These calculated values have been blurred a little, so none is exact

1. monoclinic hafnium oxide in P21/c, complex of a niobium substitutional on hafnium and a carbon substitutional on oxygen (NbHf–CO): approximate HSE binding energy (positive if they attract) (C_O(+2) + Nb_Hf(+1) → C_O–Nb_Hf(+3)) 0.51 eV